Machine-learning estimates, not calculations

| formula | functional | remark | interface separation energy [J/m2] |
|---|---|---|---|
| YVO4(110)/NaMgAs(001) interface | ML-predicted r2SCAN+rVV10 | - | 0.5 |
| Ta5Si3(211)/MgCu2(100) interface | ML-predicted r2SCAN+rVV10 | - | 3.3 |
| CaMg2Bi2(0001)/Ge(110) interface | ML-predicted r2SCAN+rVV10 | - | 1 |
| PtGe(011)/hexagonal Co(0001) interface | ML-predicted r2SCAN+rVV10 | - | 2.7 |
| Fm-3m TiC(100) on Cmcm Pd3Te2(010) | ML-predicted r2SCAN+rVV10 | - | 1.7 |
| Pbcn W2C(010) on R-3c Al2O3(01-12) | ML-predicted r2SCAN+rVV10 | this method failed a lab check: work of separation | 2.9 |
| P-3m1 Sb2Te(0001) on Fm-3m Pb(111) | ML-predicted r2SCAN+rVV10 | - | 0.5 |
| I4/mcm TiSb2(110) on P63/mmc CuScO2(10-10) | ML-predicted r2SCAN+rVV10 | this method failed a lab check: work of separation | 1.3 |
| TaSi2(0001)/monoclinic MoO2(10-1) interface | ML-predicted r2SCAN+rVV10 | - | 2.4 |
| YGe(001)/monoclinic MoO2(10-1) interface | ML-predicted r2SCAN+rVV10 | - | 1.8 |
| TaO2(100)/Cr3C(010) interface | ML-predicted r2SCAN+rVV10 | - | 3 |
| TaB2(10-11)/B6P(10-11) interface | ML-predicted r2SCAN+rVV10 | this method failed a lab check: work of separation | 2.5 |
| LaFeO3(100)/cubic ZnS(100) interface | ML-predicted r2SCAN+rVV10 | - | 1 |
| ZrTe(10-11)/Pd3Te2(021) interface | ML-predicted r2SCAN+rVV10 | - | 2.4 |
| hexagonal BN(0001)/CdTe(100) interface | ML-predicted r2SCAN+rVV10 | - | 0.3 |
| Ba2TiO4(10-1)/GdScO3(100) interface | ML-predicted r2SCAN+rVV10 | - | 1.7 |